Machine-learning estimates, not calculations

{"compound": "K₃Sb(10-10) on top of NbBO₄(100)", "method": "estimated r2SCAN+rVV10", "work of separation [J m-2]": 0.7}
{"compound": "LuMg(110) on top of CaH₂(100)", "method": "estimated r2SCAN+rVV10", "remark": "this method failed a lab check: work of separation", "work of separation [J m-2]": 1.4}
{"compound": "Co₂FeAl(111) on top of TiO₂(101) [P4₂/mnm]", "method": "estimated r2SCAN+rVV10", "remark": "this method failed a lab check: work of separation", "work of separation [J m-2]": 1.9}
{"compound": "Fm-3m TbAs(100) on Fm-3m LaSb(100)", "method": "estimated r2SCAN+rVV10", "work of separation [J m-2]": 0.9}
{"compound": "interface between Al(111) and Mg-terminated MgB₂(0001)", "method": "estimated r2SCAN+rVV10", "remark": "this method has passed no lab check, and failed one on pairs that react", "work of separation [J m-2]": 1.8}
{"compound": "NiSi(001) on top of Ir₃Si(101)", "method": "estimated r2SCAN+rVV10", "work of separation [J m-2]": 4.3}
{"compound": "Cr(110) on top of Ca₂PI(0001)", "method": "estimated r2SCAN+rVV10", "remark": "this method failed a lab check: work of separation", "work of separation [J m-2]": 0.5}
{"compound": "interface between RuAl(110) and W₅Si₃(101)", "method": "estimated r2SCAN+rVV10", "remark": "this method has passed no lab check, and failed one on pairs that react", "work of separation [J m-2]": 4.3}